Estimated by a model fitted to DFT

Q: What does ML-predicted hybrid DFT (HSE06) give for vacancy-assisted diffusion of substitutional N on O sites in HfO<sub>2</sub> (Pca2<sub>1</sub>) (polar orthorhombic, +1 charge state)?
A: The migration barrier is 1.27 eV.

Task: estimate the ML-predicted hybrid DFT (HSE06) result for vacancy-assisted diffusion of substitutional Ni on Al sites in Al<sub>2</sub>O<sub>3</sub> (R-3c) (corundum, -2 charge state).
Answer: migration barrier 2.42 eV